ML-r2SCAN+rVV10 predicts that triclinic C8Cl7F3O6PbTe in #2 has an effective mass of electrons of 5.8 mₑ.
ML-r²SCAN predicts that triclinic Rb2MoAs2O9 in #2 has an effective mass of electrons of 6.4 mₑ.